Estimates only: a machine-learned model predicted what each named method would give, and no value below is a calculation or measurement. Some random noise has been added.

Property: binding energy; system: the 1NN complex of Cu substituting for Y with one C atom in an interstitial position in bixbyite Y2O3 (remark: all defects neutral); ML-predicted HSE06 value: about 3.6 eV.
Note on a pair of adjacent defects in rutile GeO2 comprising a single Li interstitial and C at an interstitial site: pair binding strength (energy by which the neutral pair lies below its separate neutral constituents) with ML-predicted HSE06 is 1.4 eV.
For a defect pair in β-Ga2O3 with Na occupying one Ga site next to Cl substituting for O, ML-predicted HSE06 gives the pair binding energy (energy of the isolated neutral defects minus that of the neutral pair) as 4.1 eV.
We consider an interstitial Ru atom paired with substitutional C on the As site at nearest-neighbour distance in zinc-blende GaAs, for which the ML-predicted HSE06 pair binding energy (energy of the isolated neutral defects minus that of the neutral pair) is about 1.2 eV.
In this work, the neutral-pair binding energy (positive when the pair is more stable than its separate neutral parts) for Ga occupying one Zr site directly beside As at a site normally held by Zr in Hf0.5Zr0.5O2 in hafnia's polar orthorhombic form, with Hf and Zr in alternate (001) planes at the ML-predicted HSE06 level is 4.54 eV.
Evaluating the pair dissociation energy (energy needed to split the neutral pair into isolated neutral defects) for Cd on the Hf sublattice paired with the V_Hf defect at nearest-neighbour distance in hafnon, HfSiO4 with ML-predicted HSE06 gives -0.1 eV.
For the first-neighbour pair formed by C substituting for S and one H atom in an interstitial position in bulk 2H-MoS2, the binding energy (drop in energy from two distant neutral defects to one neutral pair) at the ML-predicted HSE06 level of theory is 2.8 eV.
Estimated neutral complex binding energy for Cu at an interstitial site with the Si-on-O substitution as its nearest neighbour in Cu2O (ML-predicted HSE06): 1.7 eV.
Here the pair binding energy (neutral charge states, negative if unbound) for the first-neighbour pair formed by one Bi atom in place of a host N atom and a single As atom replacing B in cubic BN is given by ML-predicted HSE06 as -1.73 eV.
Turning to the Ru interstitial and a single Bi atom replacing O on neighbouring sites in GeO2 (P42/mnm), the ML-predicted HSE06 binding energy (cost of moving the two defects far apart, all species neutral) amounts to 1.3 eV.
For a pair of adjacent defects in In2O3 (Ia-3) comprising Si substituting for O and Si substituting for O, ML-predicted HSE06 gives the defect binding energy (pair and separate parts all uncharged, positive means bound) as about 0.5 eV.
ML-predicted HSE06 puts the pairwise binding energy for one Au atom in an interstitial position adjacent to the Al_Ti substitutional defect in TiO2 (I41/amd) (remark: all defects neutral) at 1.0 eV.
The defect-defect binding energy for interstitial Ta trapped at the V_O defect in bixbyite Y2O3 (remark: all defects neutral), according to ML-predicted HSE06, is about 1.7 eV.
The ML-predicted HSE06 result for the neutral-state binding energy of monolayer WS2 with an extra Cu atom on the monolayer sitting right next to substitutional Au on the W site is about 2.61 eV.
For the pair binding energy for In0.5Ga0.5As, with In and Ga in alternate (001) planes (the real alloy is mostly random) containing Zr substituting for Ga and a vacancy left by a missing Ga atom as nearest neighbours (remark: all defects neutral), the ML-predicted HSE06 value is 1.1 eV.
